Approximate values from a learned model for real and hypothetical materials (not first-principles results):

ML-r²SCAN and r²SCAN+rVV10 gives SnAs4Se8 [F-43m] an ε(0) of 31.9.
ML-r²SCAN+rVV10 predicts that Bi3Y5BaP3 [I-4] has a bulk modulus of 61 GPa.
ML-r²SCAN gives TaNa2F7 [Pnma] a mh of 19.2 m0.
ML-HSE gives Ag2RbBr2Cl [P-1] a predicted electronic band gap of 3.03 eV.